"Rb3MnCl7","ML-estimated linear expansion coefficient","26 10⁻⁶/K"
The reference value for the ML-estimated static dielectric constant ε_s of Nb<sub>3</sub>LaCu<sub>3</sub>O<sub>12</sub> is 33.
Worth remembering: In6W2Se4S9 has an ML-estimated highest zone-center phonon frequency of 429 cm⁻¹.
The ML-estimated shear modulus μ of Ca<sub>2.99</sub>Mg<sub>0.01</sub>Fe<sub>1.84</sub>Al<sub>0.16</sub>Si<sub>3</sub>O<sub>12</sub> is generally given as 85 GPa.